crystal	space group	method	elastic constant (C66) [GPa]
Y2MnPt3Ge4	P-4m2	ML-r²SCAN	38.6
SrAl₂Mo₂	I4/mmm	ML-r²SCAN	57.3
BaLaAu	I4mm	ML-r²SCAN	15.0
SrZn2	Imma	ML-r²SCAN	11.5
AgCoMnIr	Pmmm	ML-r²SCAN	93.8
Na₂Y₅MnGaS₁₁	Cm	ML-r²SCAN	28.4
GaSe₂	P1	ML-r2SCAN+rVV10	16.2
ordered InSe₀.₇₅S₀.₂₅	Pm	ML-r2SCAN+rVV10 and r2SCAN	19.4
Th₄H₁₂AgBiP₅	Cc	ML-r2SCAN+rVV10	29.6
RhNi₂V₃	P4/mmm	ML-r²SCAN	48.4
Ba₃Pt₄In₂	C2/m	ML-r²SCAN	20.8
SrAlBi₂	P4/mmm	ML-r2SCAN+rVV10	21.6
Bi₂ZnZrO₆	P2₁/c	ML-r2SCAN+rVV10	53.5
ordered PtCd₀.₅Zn₀.₅	P4/mmm	ML-r²SCAN	60.4
LaNb₃ZnCo₄Mo	P4mm	ML-r²SCAN	70.8
La₅In₂SnPd₁₀	P2₁/c	ML-r²SCAN	29.4